* sodium thorium sulfide (Na2ThS3) (C2/m, no. 12): ML-r2SCANh (remark: without LO-TO splitting) top optical phonon 301 cm-1
* rubidium magnesium uranium bromide (RbMgUBr6) (P-31c, no. 163): ML-r2SCAN+U+rVV10 (remark: without LO-TO splitting) top optical phonon 241 cm-1
* samarium magnesium ruthenium oxide (Sm2MgRuO6) (P21/c, no. 14): ML-HSE (remark: without LO-TO splitting) top optical phonon 696 cm-1
* weberite-type Na2Te2O7: ML-r²SCAN (remark: without LO-TO splitting) top optical phonon 858 cm-1
* lead titanate (PbTiO3) (P-1, no. 2): ML-r²SCAN (remark: without LO-TO splitting) top optical phonon 807 cm-1
* sodium lanthanum calcium oxide (NaLaCa2O4) (I-4, no. 82): ML-r2SCANh (remark: without LO-TO splitting) top optical phonon 485 cm-1
* Bi4Si3O12 (P-1): ML-r²SCAN (remark: without LO-TO splitting) top optical phonon 1028 cm-1
* calcium niobium oxide (CaNb4O6) (P4/mmm, no. 123): ML-r²SCAN (remark: without LO-TO splitting) top optical phonon 674 cm-1
* yttrium thallium telluride (YTlTe2) (P3m1, no. 156): ML-r2SCANh (remark: without LO-TO splitting) top optical phonon 161 cm-1
* gadolinium fluoride (GdF3) (Fd-3m, no. 227): ML-r2SCAN+U (remark: without LO-TO splitting) top optical phonon 455 cm-1
* ThONH (P21/m, no. 11): ML-r²SCAN (remark: without LO-TO splitting) top optical phonon 3330 cm-1
* barium calcium titanium oxide (Ba2CaTi2O7) (I4/mmm, no. 139): ML-HSE (remark: without LO-TO splitting) top optical phonon 692 cm-1
* Sr3B6O11F2 (I213, no. 199): ML-r²SCAN (remark: without LO-TO splitting) top optical phonon 1374 cm-1
* PbBiFeTiO6 (Pc, no. 7): ML-r2SCAN+U (remark: without LO-TO splitting) top optical phonon 736 cm-1
* ScZn2CrGaS4 (P1, no. 1): ML-r2SCAN+rVV10 (remark: without LO-TO splitting) top optical phonon 351 cm-1
* YCu3O2(BeO3)2N (Pmmn, no. 59): ML-r²SCAN (remark: without LO-TO splitting) top optical phonon 1456 cm-1
* titanium vanadium nickel fluoride (TiVNiF10) (R-3, no. 148): ML-r2SCAN+U (remark: without LO-TO splitting) top optical phonon 691 cm-1
* ZrTeO4 (C2/c, no. 15): ML-PBEsol+U (remark: without LO-TO splitting) top optical phonon 732 cm-1
* strontium hydroxide (Sr(OH)2) (P2, no. 3): ML-r2SCAN+D4 (remark: without LO-TO splitting) top optical phonon 3775 cm-1
* Ba3SrMg2Te2O12 (C2/c): ML-HSE (remark: without LO-TO splitting) top optical phonon 774 cm-1
* La2OSe2 (P21/c, no. 14): ML-r²SCAN (remark: without LO-TO splitting) top optical phonon 400 cm-1
* K2MnHF7 (P21/m, no. 11): ML-r²SCAN (remark: without LO-TO splitting) top optical phonon 2797 cm-1
* TlHoO2 (R-3m): ML-r²SCAN (remark: without LO-TO splitting) top optical phonon 502 cm-1
* Nd2TeSe2 (P-3m1, no. 164): ML-r2SCAN+rVV10 (remark: without LO-TO splitting) top optical phonon 175 cm-1
* silver magnesium indium sulfide (AgMg2InS4) (I-42m, no. 121): ML-r²SCAN (remark: without LO-TO splitting) top optical phonon 347 cm-1
* barium copper oxide (Ba2Cu2O5) (Pna21, no. 33): ML-r²SCAN (remark: without LO-TO splitting) top optical phonon 681 cm-1
* barium manganese oxide (Ba8Mn4O13) (C2, no. 5): ML-r2SCAN+U (remark: without LO-TO splitting) top optical phonon 600 cm-1
* NaSrP3O9 (P-1, no. 2): ML-r2SCANh (remark: without LO-TO splitting) top optical phonon 1324 cm-1
* thallium calcium oxide (Tl2Ca2O3) (I213, no. 199): ML-r2SCAN+rVV10 (remark: without LO-TO splitting) top optical phonon 517 cm-1
* KAlTe2 (I-42d): ML-r2SCAN+rVV10 (remark: without LO-TO splitting) top optical phonon 339 cm-1
* magnesium cobalt oxide (MgCoO4) (P21/c, no. 14): ML-r²SCAN (remark: without LO-TO splitting) top optical phonon 828 cm-1
* FeGe4P4 (P1, no. 1): ML-r²SCAN (remark: without LO-TO splitting) top optical phonon 420 cm-1